Compound	Theory	Remark	Work of separation W_sep without relaxation [J/m2]
largely disordered NiTa/amorphous ZrO2 interface	ML-r2SCAN	a learned potential made the glass	3.8
Cr3Ru/amorphous ZrO2 interface	ML-r2SCAN	a learned potential made the glass	3.0
AlRu/amorphous SiO2 interface	ML-r2SCAN	a learned potential made the glass	0.9
Bi3Cd on amorphous HfO2	ML-r2SCAN	a learned potential made the glass	0.3
crystalline YZrN2 on amorphous SiO2	ML-r2SCAN	a learned potential made the glass	1.6
Hf3In/amorphous SiO2 interface	ML-r2SCAN	a learned potential made the glass	1.5
Sr3Pt/amorphous SiO2 interface	ML-r2SCAN	a learned potential made the glass	2.4
crystalline MoAl/amorphous HfO2 interface, with 4.5 interfacial O atoms per nm²	ML-r2SCAN	a learned potential made the glass	2.9
largely disordered Al/amorphous ZrO2 interface	ML-r2SCAN	a learned potential made the glass	2.3
Co3Bi/amorphous Al2O3 interface	ML-r2SCAN	a learned potential made the glass	0.2
LaSi on amorphous HfO2 with 7 O/nm² between them	ML-r2SCAN	a learned potential made the glass	3.1
W3Zn/amorphous ZrO2 interface	ML-r2SCAN	a learned potential made the glass	2.0
Co3La on amorphous HfSiO4 with 2 O/nm² between them	ML-r2SCAN	a learned potential made the glass	2.0
CrPt on amorphous SiO2	ML-r2SCAN	a learned potential made the glass	1.1
MnTa/amorphous HfO2 interface, with 4.5 interfacial O atoms per nm²	ML-r2SCAN	a learned potential made the glass	3.4
Nb3Lu/amorphous SiO2 interface	ML-r2SCAN	a learned potential made the glass	2.8